Surrogate-model predictions for known or invented materials

Compound & Symmetry & System & Theory & Remark & Result \\
\hline
K$_2$ZrH$_6$O$_6$ & P2$_1$ & - & ML-DFT (r2SCAN) & - & electron band mass 2.1 m₀ \\
amorphous Sc30Fe27Te23Al20 oxide & - & - & ML-r2SCAN with HSE06's shift & a learned potential made the glass; this method failed a lab check & predicted optical gap E$_{opt}$ from Tauc extrapolation 4.0 eV \\
Al4In2Sn3Hg3As12 & P3 & at 300 K & ML-r2SCAN+rVV10 & - & isotope-pure lattice thermal conductivity (LTC) 2.5 W m-1 K-1 \\
CaCoAlO$_4$ & Pnma & calculated at 300 K & ML-DFT (r2SCAN) & - & isotope-pure lattice thermal conductivity (LTC) 20 W m-1 K-1 \\
Si(100) covered by Ag$_2$F(01$\bar{1}$1) & - & - & ML-r2SCAN+rVV10 with HSE06 band edges & this method failed a lab check & electron barrier height 0.7 eV \\
amorphous Ge36As12Se52 & - & - & ML-hybrid DFT (HSE06) & a learned potential made the glass & predicted band gap excluding tail states 1.9 eV \\
CaAu$_2$O$_4$ & I4$_1$/a & C-for-O substitution (C$_{\mathrm{O}}$) & ML-r2SCAN with HSE06 band edges & further charges may be stable & (1+/0) CTL above the VBM 1.2 eV \\
BaNi$_9$Ge$_4$(001) surface & I4/mcm & - & ML-DFT (r2SCAN) & - & γ$_{surf}$ 1.4 J/m² \\
Sr8Ge7Bi15As5 & I-4 & - & ML-r2SCAN+rVV10 & - & plasma frequency ω$_p$ 2.2 eV \\
MgCoBi & F$\bar{4}$3m & - & ML-r2SCAN+rVV10 & - & predicted E$_g$ 0.0 eV \\
Ca$_{10}$(AsO$_4$)$_6$Se & P$\bar{3}$ & - & ML-DFT (r2SCAN) & - & hole effective mass 20 m₀ \\
BaCaAl5CuRh6 & P21/m & - & ML-DFT (r2SCAN) & - & predicted E$_g$ 0.0 eV \\
Hf$_3$Zr$_2$Si$_{10}$O$_{30}$ & C2/c & - & ML-hybrid DFT (HSE06) & - & ε$_{inf}$ 2.8 \\
CaGa$_2$B$_2$O$_7$ & Cmcm & - & ML-DFT (r2SCAN) & - & ε$_{inf}$ 3.0 \\
TiTaN & P3m1 & (10-13) surface & an ML model of the study of adsorption in HSE06 (starting from r2SCAN+rVV10's structures) & - & adsorption energy E$_{ads}$ of O at the HSE06 level -3.2 eV \\
CaPd$_2$Sn$_2$ & P4/nmm & - & ML-DFT (r2SCAN) & - & E$_{form}$ -0.7 eV atom⁻¹ \\
Tl$_2$ZrTa$_2$WO$_{11}$ & P$\bar{1}$ & - & ML-hybrid DFT (HSE06) & - & ε$_{inf}$ 5.0 \\
Rb$_2$CoF$_4$(001) surface & I4/mmm & - & ML-DFT (r2SCAN) & - & ionization potential 3.0 eV \\
Ni2VSb & P63/mmc & - & ML-DFT (r2SCAN) & - & E$_{form}$ -0.2 eV atom⁻¹ \\
amorphous Co$_{0.85}$Y$_{0.1}$Fe$_{0.05}$ alloy & - & - & ML-DFT (r2SCAN) & a learned potential made the glass & formation energy 0.0 eV atom⁻¹ \\
V/SiGe(110) interface & - & - & ML-DFT (r2SCAN) & - & interface energy per unit area 0.2 J/m² \\
TiC$_5$H$_5$Cl$_3$ & P2$_1$/m & calculated at 300 K & ML-r2SCAN+rVV10 & - & isotope-pure lattice thermal conductivity (LTC) 1.6 W m-1 K-1 \\
LaYSi$_3$ & Cmcm & - & ML-DFT (r2SCAN) & - & incompressibility 88 GPa \\
Al$_2$Cd$_3$Ga$_4$Se$_{12}$ & I$\bar{4}$2m & - & ML-r2SCAN+rVV10 & - & modulus of rigidity 21 GPa \\